formula, symmetry, functional, T_D [K]
NbCoTe₄, #8, ML-r2SCAN+rVV10, 189
Na8Si3PSb4, R-3m, ML-r2SCAN+rVV10, 249
C8H16Br4S4Mg, C2/m, ML-r2SCAN+rVV10, 234
Mg₃NiSr₃Si₂, #189, ML-r2SCAN, 320
CdCaSb, Pm, ML-r2SCAN+rVV10, 230
Ni₄ZrEu₃, #166, ML-r2SCAN, 230
Al₂PtYb, #63, ML-r2SCAN, 279
ordered Cs₀.₇₅Rb₀.₂₅Mn₂CrS₆, #25, ML-r2SCAN, 250
Re₂Tm₅O₁₂, #12, ML-r2SCAN, 422
Pt₄MgSc₃, #5, ML-r2SCAN, 249
Ti3Zn2Sn, Cmmm, ML-r2SCAN, 416
TiAl12, R-3, ML-r2SCAN, 446
Au₆Pd₁₈Mo₁₅Ta₅, #63, ML-r2SCAN, 319
HfHTe, #129, ML-r2SCAN, 237
In₂Tb₂Ba₃, #166, ML-r2SCAN, 143
Ga₂Zn₂Tb, #139, ML-r2SCAN, 331
Cu₃Ni₂La₂, #12, ML-r2SCAN, 233
Ti6CoSb2, P-62m, ML-r2SCAN, 425
Re₂CuZn₅, #139, ML-r2SCAN, 337
NaC6, P-6m2, ML-r2SCAN, 909
barium bismuth oxyborate (BaBiBO₄), #63, ML-r2SCAN, 297
Au₂Pt₁₀Mo₅Ni₁₅Sc₃, #5, ML-r2SCAN, 350
TaHfAs, #129, ML-r2SCAN, 283
Li₅Sb₆O₁₈, #1, ML-r2SCAN, 537
Ca2Bi2O5, Pnma, ML-r2SCAN, 272
CaB2S4O16, P21/c, ML-r2SCAN, 456
CaZn13, Fm-3c, ML-r2SCAN, 371
Ru₃MnLa₂, #166, ML-r2SCAN, 183
Bi₁₂Cu₂₂Ta₁₅As₂, #12, ML-r2SCAN, 221
ordered K₀.₇₅Rb₀.₂₅GdBeF₆, #146, ML-r2SCAN, 319
Ba2Ti4MnCo, P-3m1, ML-r2SCAN, 235
AgFeS₂O₈, #12, ML-r2SCAN+U, 367